Estimates, from a fitted model

# ML-estimated bulk modulus K [GPa]; ML-estimated highest phonon frequency [cm^-1]; ML-estimated shear modulus [GPa]; ML-estimated T_m [K]; ML-estimated formation enthalpy [eV/atom]
F, 4.01, 1100, 3.52, 78, -0.22
YbGe3Au, 85, 230, 27.9, 1000, -0.44
Cd3Sn2H4O9, 95, 2000, 37.2, 1200, -1.45
V2CuSe4, 86, 310, 29.7, 1200, -0.70
RuIn12, 49.4, 160, 19.1, 580, -0.07
Ca5CdP4, 52, 300, 32.6, 1700, -1.15
PtH, 215, 740, 51, 1000, 0.09
PrAl0.9Si1.1, 86, 420, 58, 1700, -0.71
Cd0.94Hg0.06Se, 52, 200, 15.6, 1400, -0.70
Na0.9306Ag0.0594TiO2, 121, 630, 70, 1700, -2.78
Cs2Ti9N8O15, 91, 1100, 49.1, 1400, -2.31
KCrMoAs2O9, 38.2, 1000, 24.2, 1100, -1.88
Ti3GaCO, 188, 630, 110, 2100, -1.48
DyVIn5, 72, 210, 39.9, 1200, -0.26
AlPd3, 173, 270, 59, 1600, -0.67
Sm2BiPd3, 94, 170, 30.8, 1600, -0.90